NaCaGaF$_6$ (space group P321) was studied in ML-r2SCAN, where its static relative permittivity equals 5.98.

V(110) on YAlO3(100) (orthorhombic perovskite structure) was studied in ML-r2SCAN+rVV10 with HSE06 band edges, where its n-type Schottky barrier height equals 2.53 eV.

Within ML-r2SCAN and HSE06, EuGeF7 (space group P21) is found to have an ε$_{inf}$ of 2.13.

Within ML-r2SCAN, Tm$_9$Lu$_3$P$_{20}$O$_{48}$ (space group Pm) (remark: without LO-TO splitting) is found to have a maximum zone-center phonon frequency (no LO-TO splitting) of 1101 cm⁻¹.

Dy2(HVO3)3 (space group P63/m) was studied in ML-HSE06, where its ε$_{inf}$ equals 3.77.

O$_{N}$ in MgN$_2$ (space group P4$_3$2$_1$2) was studied in ML-r2SCAN with HSE06 band edges (remark: further charges may be stable), where its transition level ε(+1/0) measured from the VBM equals 1.38 eV.

Within ML-HSE06, the (10$\bar{1}$1) facet of NiPtF$_6$ (space group R$\bar{3}$) (from the bulk band edges) is found to have an E$_{vac}$ − E$_{VBM}$ of 9.96 eV.

Within ML-r2SCAN+rVV10 with HSE06 band edges, B3 BeTe(110) covered by wolframite-type ZnWO$_4$(010) is found to have a valence band offset (ZnWO$_4$ relative to BeTe) of -3.55 eV.

Within ML-r2SCAN, Bi solute in hcp Co at 500 K is found to have a free energy change per solute atom on segregation from the bulk to grain boundaries of -0.96 eV.

Zr$_8$ScV$_{12}$Ru$_3$ (space group R$\bar{3}$m) was studied in ML-r2SCAN, where its ΔH$_f$ equals -0.14 eV/atom.

The (102) facet of Ga$_4$GeTe$_4$ (space group I$\bar{4}$) was studied in ML-r2SCAN+rVV10, where its E$_{vac}$ − E$_{VBM}$ equals 5.20 eV.

Within ML-r2SCAN+rVV10, a-Al$_{0.51}$Ta$_{0.39}$Si$_{0.1}$O$_{1.94}$ (remark: a learned potential made the glass) is found to have a formation energy of -3.09 eV/atom.